A machine-learned model estimated all of the following values to approximate the stated functional; they are not calculations or measurements. Some random noise has been added.

System: the Hf2Cu (relaxed from COD 1524980)/Si(001) interface with a substitutional B atom (remark: an idealized interface); functional: ML-r2SCAN; dopant segregation energy (positive if the dopant prefers the semiconductor interior to every interface site): -1.8 eV.
For the energy of segregation (dopant at the optimal interface site minus dopant in the semiconductor) of an interface between Sr5Ge3 and SiGe(001) containing the S-on-Si substitution (remark: an idealized interface), ML-r2SCAN yields -1.8 eV.
With exchange and correlation described by ML-r2SCAN, the interface segregation energy for one W atom in an interstitial position at the interface of Si(111) with an overlayer of TiB2 (AlB2 type) (remark: an idealized interface) is about -2.8 eV.
The value we adopt for the ML-r2SCAN segregation energy (best interface site versus semiconductor bulk, negative values favour pile-up) of Mg on a host lattice site at the interface between La (fcc) and Ge(111) (remark: an idealized interface) is -2.9 eV.
If ML-r2SCAN is used for the Pt2Si (ThH2 type)/SiGe(001) interface with the N_i defect (remark: an idealized interface), the resulting segregation energy per dopant atom is -0.51 eV.
For substitutional P on the Si site sitting between the TiIr film and the Si(001) surface (remark: an idealized interface), the ML-r2SCAN segregation energy (dopant energy at the best interface site minus that inside the semiconductor) is -0.51 eV.
With the ML-r2SCAN functional, the dopant segregation energy for a substitutional S atom at the plane of contact between amorphous TiO2 and Si(001) (remark: an idealized interface; a learned potential made the glass) works out to about -2.5 eV.
For Cu at an interstitial site at the interface between Hf5Ge3 and Si(110) (remark: an idealized interface), we find the ML-r2SCAN dopant segregation energy (positive if the dopant prefers the semiconductor interior to every interface site) to be -1.6 eV.
ML-r2SCAN puts the segregation energy for the W_i defect at the interface that Si(001) forms with Tl (remark: an idealized interface) at -0.5 eV.
When one Al atom in an interstitial position in the interfacial region of NbGe2/Si(111) (remark: an idealized interface) is treated with ML-r2SCAN, the segregation energy (minimum dopant energy over interface sites minus its energy within the semiconductor) is -2.9 eV.
The short answer is that the ML-r2SCAN bulk-to-interface segregation energy for Zn occupying one Ge site in the interfacial region of Ga/Ge(001) (remark: an idealized interface) is about -0.26 eV.
Modelling an extra Cu atom between lattice sites located at the SiGe(001)/amorphous Dy2O3 boundary (remark: an idealized interface; a learned potential made the glass) with ML-r2SCAN, one finds that the segregation energy (negative when the best interface site is more stable than a site inside the semiconductor) is -1.26 eV.
Entry for a substitutional S atom at the boundary between Si(001) and a film of YRh (remark: an idealized interface): ML-r2SCAN solute segregation energy (energy with the dopant at its preferred interface site less that with it in the semiconductor) = -2.48 eV.
The ML-r2SCAN value of the bulk-to-interface transfer energy (dopant energy at the best interface site minus that in the semiconductor) for the Mg_Ge substitutional defect at the boundary between Ge(110) and a film of FeGe (remark: an idealized interface) is -1.85 eV.
The ML-r2SCAN number for the segregation energy (best interface site versus semiconductor bulk, negative values favour pile-up) of C on a host lattice site placed at the LaSe-on-Si(111) interface (remark: an idealized interface) is -0.3 eV.
